Formula & Symmetry & Method & Lowest plasma frequency [eV] \\
\hline
Fe3Co2Si3 & Pbcn & ML-r2SCAN & 2.12 \\
Cr₄Nb₇Ru₁₂Sc & Cmm2 & ML-r2SCAN & 1.89 \\
CdPPt₅ & P4/mmm & ML-r2SCAN & 4.26 \\
AgMnOSe & P4/nmm & ML-r2SCAN & 0.56 \\
CN₃O₂Sc₆ & C2/m & ML-r2SCAN & 3.89 \\
Al₂Sc₃Si₄ & C2/m & ML-r2SCAN & 2.70 \\
Hg₃N₂O & Immm & ML-r2SCAN & 1.43 \\
YbGaAl & Pnma & ML-r2SCAN & 2.32 \\
SrTiZn₂ & Amm2 & ML-r2SCAN & 1.48 \\
SiTi₂Zr & P4/mmm & ML-r2SCAN & 2.83 \\
Ga₂IrPt₉ & P4/mmm & ML-r2SCAN & 2.88 \\
CoMg₄Pt₁₆Y₂ & Pm & ML-r2SCAN & 2.46 \\
Al₃La₇Pt₂₁Sc₂₁ & Pmmm & ML-r2SCAN & 1.49 \\
Co₃Fe₂Ga & P6̄2m & ML-r2SCAN & 5.12 \\
Nb3V3Pt2 & Pmm2 & ML-r2SCAN & 2.17 \\
ORuZn & Imma & ML-r2SCAN & 1.70 \\
Y3RhPtIn3 & P-6 & ML-r2SCAN & 3.16 \\
As₂Cr₃Fe₃Si & P6̄2m & ML-r2SCAN & 1.91 \\
CuGaSiV & Pmmm & ML-r2SCAN & 3.75 \\
Ni₄O₁₄P₃Pd₂ & Fmmm & ML-r2SCAN & 0.37 \\
Sr6MnTc2Au6 & R3m & ML-r2SCAN & 1.67 \\
Ga₃N₃V₄Zr₂ & C2/c & ML-r2SCAN & 1.22 \\
Ag₂CuLa₈ & C2/m & ML-r2SCAN & 2.16 \\
AlCa₂Ga₁₅Mg₆Pd₃ & Fmm2 & ML-r2SCAN & 3.41 \\